# A fitted model's guesses for possibly hypothetical materials

compound  space group  functional  DOS at E$_F$ [per eV per atom]
LaYGe  I4/mmm  ML-r²SCAN  0.565
Rh3Hf2Cu3  Immm  ML-r²SCAN  0.416
MnRhPd$_6$  P4/mmm  ML-r²SCAN  1.00
Ho$_6$Mn$_2$Ga  Immm  ML-r²SCAN  0.77
Cd$_3$Te$_8$Mo$_9$As$_7$  Imm2  ML-r²SCAN+rVV10  0.239
ZrV$_2$Si$_4$  I4/mmm  ML-r²SCAN  0.380
Zr6AuSn2  P-62m  ML-r²SCAN  0.78
Y2MnNi4Sn3  P-4m2  ML-r²SCAN  0.567